Reminder to self: ML-estimated work function of BaHf$_{12}$Al$_2$Si$_9$Ge$_5$ = 3.76 eV.